Machine-learning estimates, not calculations

anatase TiO₂ in I4₁/amd, W–Ca defect pair (WTi–CaTi)
functional: ML-estimated HSE06
Eb (Ca_Ti (q = -2) + W_Ti (q = +2) -> (Ca_Ti-W_Ti) (q = 0), positive means attraction): 0.51 eV

InGaZnO4 in P2/m, Sc on Zn's site next to a vacancy of In, an ordered alloy
functional: estimated HSE06
Eb (neutral pair from neutral constituents, positive means attraction): 1.91 eV

Si, S–Ag defect pair (SSi–AgSi)
functional: ML-predicted HSE06
Eb (EF at midgap, positive means attraction): 2.09 eV

4H-SiC, S–Ga defect pair (SC–GaC)
functional: ML-estimated HSE06
Eb (Ga_C (q = -1) + S_C (q = 0) -> (Ga_C-S_C) (q = -1), positive means attraction): 0.25 eV

wurtzite GaN in P63mc, P on Ga's site next to a vacancy of Ga
functional: estimated HSE06
Eb (EF at midgap, positive means attraction): 2.26 eV

monoclinic HfO2 in P21/c, Y on Hf's site next to a vacancy of Hf
functional: ML-estimated HSE06
Eb (Fermi level at the host's own trapped hole's level, positive means attraction): 0.16 eV

theta-Al2O3 in C2/m, Li on Al's site next to N on O's site
functional: ML-estimated HSE06
Eb (Li_Al (q = -2) + N_O (q = 0) -> (Li_Al-N_O) (q = -2), positive means attraction): 0.02 eV

bixbyite In2O3 in Ia-3, vacancy of O next to interstitial Cu
functional: ML-predicted HSE06
Eb (V_O (q = +2) + Cuᵢ (q = +2) -> (V_O-Cuᵢ) (q = +4), positive means attraction): -1.16 eV

2H-MoS₂ in P6₃/mmc, Ca–Al defect pair (CaMo–AlMo)
functional: ML-predicted HSE06
Eb (neutral pair from neutral constituents, positive means attraction): 1.12 eV

monoclinic Ga₂O₃, Ga–Sr defect pair (Gaᵢ–Sr_Ga)
functional: surrogate HSE06
Eb (Sr_Ga (q = -1) + Gaᵢ (q = +1) -> (Sr_Ga-Gaᵢ) (q = 0), positive means attraction): 0.74 eV

monoclinic ZrO₂, Y–Sb defect pair (YZr–SbZr)
functional: ML-estimated HSE06
Eb (Sb_Zr (q = +1) + Y_Zr (q = -1) -> (Sb_Zr-Y_Zr) (q = 0), positive means attraction): 0.32 eV

cubic diamond (C), Te–Sn defect pair (TeC–SnC)
functional: ML-predicted HSE06
Eb (Sn_C (q = 0) + Te_C (q = +2) -> (Sn_C-Te_C) (q = +2), positive means attraction): -2.02 eV

zinc-blende GaP in F-43m, vacancy of P next to interstitial Cl
functional: estimated HSE06
Eb (EF at the VBM, positive means attraction): 1.15 eV

zinc-blende CdTe in F-43m, Br on Te's site next to Cl on Te's site
functional: surrogate HSE06
Eb (Br_Te (q = +1) + Cl_Te (q = +1) + 2 e⁻ -> (Br_Te-Cl_Te) (q = 0), positive means attraction): 0.1 eV

Ge, Zn–B defect pair (ZnGe–BGe)
functional: surrogate HSE06
Eb (EF at the VBM, positive means attraction): -0.6 eV

GaAs, vacancy–Se defect pair (VAs–SeAs)
functional: ML-predicted HSE06
Eb (neutral pair from neutral constituents, positive means attraction): 1.3 eV

β-Si₃N₄, Zr–Zn defect pair (ZrSi–ZnSi)
functional: ML-HSE06
Eb (Zn_Si (q = -2) + Zr_Si (q = 0) -> (Zn_Si-Zr_Si) (q = -2), positive means attraction): 0.17 eV

ZnO, Cu–Mo defect pair (Cuᵢ–Mo_Zn)
functional: ML-estimated HSE06
Eb (Mo_Zn (q = +1) + Cuᵢ (q = +1) + e⁻ -> (Mo_Zn-Cuᵢ) (q = +1), positive means attraction): 0.09 eV

rhombohedral LaAlO₃, Sn–Li defect pair (SnLa–LiLa)
functional: surrogate HSE06
Eb (Li_La (q = 0) + Sn_La (q = +1) -> (Li_La-Sn_La) (q = +1), positive means attraction): 0.48 eV

2H-WS2 in P63/mmc, Re on W's site next to Ta on W's site
functional: ML-HSE06
Eb (neutral pair from neutral constituents, positive means attraction): 1.49 eV

alpha-quartz SiO2 in P3221, Ge on Si's site next to interstitial Be
functional: surrogate HSE06
Eb (neutral pair from neutral constituents, positive means attraction): 1.34 eV

HfZrO₄ in Pc, Li–vacancy defect pair (Liᵢ–V_Zr), an ordered alloy
functional: ML-HSE06
Eb (V_Zr (q = -2) + Liᵢ (q = +1) -> (V_Zr-Liᵢ) (q = -1), positive means attraction): 2.3 eV

MgO, Sc–K defect pair (ScMg–KMg)
functional: ML-estimated HSE06
Eb (neutral pair from neutral constituents, positive means attraction): 6 eV

hafnon (HfSiO₄), Zn–N defect pair (ZnSi–NO)
functional: surrogate HSE06
Eb (N_O (q = +1) + Zn_Si (q = -1) -> (N_O-Zn_Si) (q = 0), positive means attraction): 2.43 eV